Surrogate-model predictions

## ZnSe, interstitial C diffusion, -2 charge state
ML-estimated r2SCAN meta-GGA results
migration barrier: 1.06 eV

## α-quartz SiO2, interstitial Cr diffusion, +3 charge state
ML-r2SCAN meta-GGA results
migration barrier: 0.51 eV

## hexagonal BN, interstitial Co diffusion, +3 charge state
ML-estimated HSE06 hybrid DFT results
migration barrier: 0.87 eV

## orthorhombic YF3, interstitial Pd diffusion, neutral
ML-predicted r2SCAN meta-GGA results
migration barrier: 0.79 eV

## bixbyite Y2O3, interstitial Na diffusion, +1 charge state
ML-predicted r2SCAN meta-GGA results
migration barrier: 1.35 eV

## ZnS [F-43m], vanadium migration by the interstitial mechanism, zinc-blende, charge +2
ML-predicted r2SCAN meta-GGA results
migration barrier: 1.31 eV

## Ge [Fd-3m], Br migration by the interstitial mechanism, diamond-cubic, charge -1
ML-predicted r2SCAN meta-GGA results
migration barrier: 1.18 eV

## hexagonal La2O3, interstitial Re diffusion, +2 charge state
ML-predicted r2SCAN meta-GGA results
migration barrier: 1.88 eV

## corundum Al2O3, interstitial Cu diffusion, neutral
estimated r2SCAN meta-GGA results
migration barrier: 1.49 eV

## anatase TiO2, interstitial Cl diffusion, +3 charge state
ML-predicted r2SCAN meta-GGA results
migration barrier: 1.45 eV

## In2O3 [Ia-3], Ta migration by the interstitial mechanism, bixbyite, charge +4
ML-r2SCAN meta-GGA results
migration barrier: 1.63 eV

## tetragonal TiSrO3, interstitial W diffusion, +2 charge state
ML-estimated r2SCAN meta-GGA results
migration barrier: 1.82 eV